Cs2K4Zn2O5 [C2/c] was studied in ML-r2SCAN+U and HSE06, where its static permittivity equals 10.3.
Y2TeSeO [R3] was studied in ML-r2SCAN and r2SCAN+rVV10, where its static permittivity equals 16.1.
Bi2Ge3O9 [P63/m] was studied in ML-r2SCANh, where its static permittivity equals 10.8.
CsAuF4 [P21212] was studied in ML-r2SCAN meta-GGA, where its static permittivity equals 4.87.
La2RhSbO7 [Imma] was studied in ML-r2SCAN meta-GGA, where its static permittivity equals 16.8.
Ba2La(CO3)2F3 [P21/c] was studied in ML-r2SCAN and HSE06, where its static permittivity equals 9.8.
Within ML-r2SCAN meta-GGA, Cs2TeBrClF4 [P21/c] is found to have a static permittivity of 6.44.
KCu(CO3)F [Pmc21] was studied in ML-r2SCAN and HSE06, where its static permittivity equals 6.10.
Within ML-r2SCAN meta-GGA, LiSc3Si4Ge2O18 [P21/c] is found to have a static permittivity of 9.3.
Within ML-r2SCAN meta-GGA, SrSiTi2O7 [C2] is found to have a static permittivity of 20.1.
Within ML-r2SCAN meta-GGA, Gd6SeO12 [R-3] is found to have a static permittivity of 17.2.
Within ML-r2SCAN meta-GGA, Lu3ScO6 [R-3] is found to have a static permittivity of 12.7.
Within ML-r2SCAN meta-GGA, CaSi2O5 [P-1] is found to have a static permittivity of 9.3.
Within ML-r2SCAN meta-GGA, CsNdNb2Ni2O9 [P-4m2] is found to have a static permittivity of 35.9.
Within ML-r2SCAN meta-GGA, Be3N2 [R-3c] is found to have a static permittivity of 11.0.
MnInAlSe4 [I-4] was studied in ML-r2SCAN+rVV10 and PBEsol+U, where its static permittivity equals 9.4.
SrMgBr4 [I41/a] was studied in ML-r2SCAN and r2SCAN+rVV10, where its static permittivity equals 7.8.
Within ML-PBE0, Ba2LuTaO6 [P-3m1] is found to have a static permittivity of 37.3.
Within ML-r2SCAN and r2SCAN+rVV10, AgBi5S8 [F-43m] is found to have a static permittivity of 25.1.
CaAlSiO4H [C2/c] was studied in ML-r2SCANh, where its static permittivity equals 9.4.
Na5Mg3S2O10 [P1] was studied in ML-r2SCAN+U, where its static permittivity equals 8.3.
Within ML-r2SCAN and r2SCAN+rVV10, Ag2ZnSnS4 [Pmn21] is found to have a static permittivity of 9.3.
Within ML-r2SCAN meta-GGA, LaYGa2O6 [P-4] is found to have a static permittivity of 22.6.
Within ML-r2SCANh, PtSnO4 [P1] is found to have a static permittivity of 11.4.
Within ML-r2SCAN+rVV10, KCuZrS3 [Cmcm] is found to have a static permittivity of 41.0.
Cs3Ho2Br9 [R-3c] was studied in ML-r2SCAN+rVV10, where its static permittivity equals 6.9.
Na4Cu3SnF15 [P4/n] was studied in ML-r2SCAN and HSE06, where its static permittivity equals 8.1.
Ba2Gd3Y15O29 [P1] was studied in ML-r2SCANh, where its static permittivity equals 14.6.
Within ML-r2SCAN meta-GGA, Ba3SnO5 [P4/ncc] is found to have a static permittivity of 19.7.
Within ML-r2SCAN meta-GGA, AgCuRh2O4 [P-6m2] is found to have a static permittivity of 11.2.
La2NbO5 [C2/m] was studied in ML-r2SCAN meta-GGA, where its static permittivity equals 22.3.
B2O2S [Cm] was studied in ML-r2SCAN+U, where its static permittivity equals 4.02.